Output of a DFT surrogate for real and hypothetical materials (not first-principles results):

ML-r2SCAN run on praseodymium(III) hydroxide (P63/m, hexagonal) finished: electron effective mass = 0.58 m_e
ML-HSE06 with spin-orbit coupling where it matters, over all directions run on GaSiTe (R-3m, rhombohedral), carriers: both finished: electron effective mass = 0.30 m_e
ML-r2SCAN run on GdLi4S8Y3 (R-3m, rhombohedral) finished: electron effective mass = 0.57 m_e
ML-r2SCAN run on Ba3CaO8Ti2 (P-3m1, trigonal) finished: electron effective mass = 1.44 m_e
ML-r2SCAN+rVV10 run on BaCl8Cs6 (R-3, rhombohedral) finished: electron effective mass = 0.47 m_e
ML-r2SCAN run on F6K3RbTl2 (C2/m, monoclinic) finished: electron effective mass = 0.72 m_e
ML-r2SCAN run on Mg2SnS4 (Pnma) finished: electron effective mass = 0.62 m_e
ML-r2SCAN run on LiGdS2 (R-3m) finished: electron effective mass = 0.56 m_e
ML-r2SCAN run on Ir2O9Sr3 (R-3c, rhombohedral) finished: electron effective mass = 8.0 m_e
ML-r2SCAN+rVV10 run on Rb6FBr5 (P21212) finished: electron effective mass = 0.40 m_e
ML-r2SCAN+U run on BaCu10O6 (P4/nnc, tetragonal) finished: electron effective mass = 1.29 m_e
ML-r2SCAN+rVV10 run on Cl3Cs7O2 (I4/mmm, tetragonal) finished: electron effective mass = 0.45 m_e
ML-r2SCAN+rVV10 run on HfS6Y (Pm, monoclinic) finished: electron effective mass = 0.71 m_e
ML-r2SCAN run on BiCdFrLi4O5 (C2/m, monoclinic) finished: electron effective mass = 1.23 m_e
ML-r2SCAN run on CaLi4P2 (R-3m, rhombohedral) finished: electron effective mass = 0.46 m_e
ML-r2SCAN+rVV10 run on C7H3RbN2O6 (C2/c, monoclinic) finished: electron effective mass = 6.0 m_e
ML-r2SCAN run on KO6RuU (P-31c, trigonal) finished: electron effective mass = 15.3 m_e
ML-r2SCAN+rVV10 run on Cs2GdI6Li (Fm-3m, cubic) finished: electron effective mass = 9.5 m_e
ML-r2SCAN run on Bi2Mo8Na8O35Ti2 (P1, triclinic) finished: electron effective mass = 8.6 m_e
ML-HSE06 with spin-orbit coupling where it matters, over all directions run on BGa30InN32 (Cc, monoclinic) finished: electron effective mass = 0.221 m_e
ML-r2SCAN+U run on TiNiN4 (C2221) finished: electron effective mass = 1.01 m_e
ML-r2SCAN run on AlCa2FO9Si2Ti (P-1, triclinic) finished: electron effective mass = 4.2 m_e
ML-r2SCAN, without spin-orbit coupling, over all directions run on P7Pb (P21/c, monoclinic) finished: electron effective mass = 0.76 m_e
ML-r2SCAN run on O11Tl4V2 (P-1, triclinic) finished: electron effective mass = 0.44 m_e